Predictions of a model fitted to DFT (not first-principles results).

When HgZnSe (18.75% Hg)/InGaP (50% In), (001) orientation, at the in-plane lattice constant of AlP is calculated with ML-HSE06 + SOC (remark: this method failed a lab check), the hole barrier from Hg0.1875Zn0.8125Se into In0.5Ga0.5P is -0.1 eV.